# Machine-learning estimates for known or invented materials (not first-principles results)

BeTe(110) covered by ZrPt3 was studied in ML-r2SCAN, where its specific interfacial energy equals 1.09 J/m2.
Ni3Sb on AlGaSb2(110) was studied in ML-r2SCAN, where its specific interfacial energy equals 0.47 J/m2.
Within ML-r2SCAN, ZrN on AlGaAs2(110) is found to have a specific interfacial energy of 1.54 J/m2.
Within ML-r2SCAN, ErS on AlN(000-1) is found to have a specific interfacial energy of 1.24 J/m2.
Within ML-r2SCAN, InGaAs2(110) covered by RuAl is found to have a specific interfacial energy of 1.00 J/m2.
4H-SiC(000-1) covered by Co was studied in ML-r2SCAN, where its specific interfacial energy equals 2.48 J/m2.
InGaP2(110) covered by NiSi2 was studied in ML-r2SCAN, where its specific interfacial energy equals 0.84 J/m2.
NiAl on AlGaSb2(110) was studied in ML-r2SCAN, where its specific interfacial energy equals 1.15 J/m2.
AlN(000-1) covered by Cd was studied in ML-r2SCAN, where its specific interfacial energy equals 1.74 J/m2.
Within ML-r2SCAN, CdSe(000-1) covered by IrGe is found to have a specific interfacial energy of 1.06 J/m2.
Within ML-r2SCAN, RhSi on N-terminated diamond(110) is found to have a specific interfacial energy of 5.07 J/m2.
Within ML-r2SCAN, In on 3C-SiC(001) is found to have a specific interfacial energy of 1.63 J/m2.